Formula; Space group; Theory; Predicted Eg [eV]
NaAl4In4Ag7O16; Imm2; ML-r²SCAN+U; 1.0
FeTiO2; R-3m; ML-DFT-r2SCAN; 0.0